Read every value below as a machine-learned estimate of what the stated method would give, not as a calculation or measurement. Some random noise has been added.

Property: pairing energy for neutral defects (positive = bound); system: the Sc-Ca pair (Sc_Zn–Ca_Zn) in indium gallium zinc oxide InGaZnO4 (P2/m, monoclinic, modeled as an ordered alloy); ML-predicted hybrid DFT (HSE06) value: about 0.5 eV.
The ML-predicted hybrid DFT (HSE06) data give the E$_{bind}$ (positive = bound) for neutral pair from neutral constituents for a complex of a Pd interstitial defect and a Pt interstitial defect in rhombohedral perovskite LaAlO$_3$ as 1.0 eV.
At the ML-predicted hybrid DFT (HSE06) level, the binding energy E$_b$ (neutral defects, positive means attraction) for a C–Mo defect pair (C$_{i}$–Mo$_{i}$) in h-BN is about 4.4 eV.
Question: For substitutional Cd on the Ge site complexed with substitutional Se on the O site in α-quartz GeO2 (No. 152), what is the binding energy (positive if they attract) (between neutral defects) in ML-predicted hybrid DFT (HSE06)? Answer: 3.37 eV.
With exchange and correlation described by ML-predicted hybrid DFT (HSE06), the pair binding energy (> 0 is attractive) for neutral defects for the (Al_i + Bi_O) complex in cubic Sc2O3 (Ia-3) is about 3.0 eV.
Method: ML-predicted hybrid DFT (HSE06); property: complex binding energy (neutral defects, energy released on pairing); structure: the Te-H pair (Te_O–H_O) in cubic yttrium oxide; value: 0.9 eV.
Next is the (P_O + Oᵢ) complex in quartz-type germania, where ML-predicted hybrid DFT (HSE06) puts the pair binding energy (positive if bound) for neutral pair from neutral constituents at about 2.30 eV.
The predicted pair binding energy (> 0 is attractive) for neutral defects for a pair made of a platinum interstitial and phosphorus on the tellurium site in cubic zinc telluride, using ML-predicted hybrid DFT (HSE06), is about 1.8 eV.
The predicted binding energy (positive if they attract) (between neutral defects) for Br on O's site next to Ni on La's site in hexagonal La2O3 (P-3m1), using ML-predicted hybrid DFT (HSE06), is 1.38 eV.
